Estimates, from a fitted model

# ML-estimated work function φ [eV]; ML-estimated thermal conductivity [W/(cm K)]; ML-estimated Debye temperature [kelvin]
LaGa3 intermetallic: 3.7 0.224 287
cerium oxide (CeO6): 5.5 0.0247 257
EuMgSeF: 3.4 0.0226 269
GaAsS4: 5.4 0.0274 239
lanthanum strontium manganese oxide (La0.17Sr0.83MnO3): 5.0 0.0257 519
diphosphorus trisulfide: 5.2 0.0291 226
hexagonal Gd7Pt3 intermetallic (#186): 2.9 0.0186 171
LaIn intermetallic: 3.2 0.132 184
dysprosium sesquiselenide: 4.4 0.0148 235
lanthanum strontium boride (La0.92Sr0.08B6): 2.7 0.87 749
NiN2: 5.0 0.319 632
iron nickel phosphide (Fe2.6Ni0.4P): 4.4 0.063 403
SmBaPO: 3.1 0.0175 269
yttrium magnesium silicide (Y2MgSi2): 3.5 0.157 448
GaGeS: 5.1 0.110 264
YOs6 intermetallic: 4.2 0.159 307